# Neural-network predictions

Formula	Space group	Case	Theory	Remark	Result
monoclinic CdO6V2	C2/m	-	ML-HSE06 hybrid DFT	-	electronic permittivity 4.72
(201)-oriented tetragonal IrNi15Zn4 surface	P4/mmm	-	ML-r2SCAN meta-GGA	-	work function 4.85 eV
GaSb/InAs0.4375P0.5625 on InP(110)	-	-	ML-HSE06 + SOC	this method failed a lab check	electron barrier from the first layer into the second -0.54 eV
monoclinic GaInTe3	Cc	tellurium hopping between interstitial positions, path: the easiest	ML-r2SCAN+rVV10 on a learned potential's paths	-	migration barrier 0.32 eV